# Machine-learning estimates for known or invented materials (not first-principles results)

ML-DFT-r2SCAN predicts that the (0001) hexagonal MgV$_5$Ga$_3$ surface (P6$_3$/mcm, no. 193) has a work function Φ of 3.72 eV.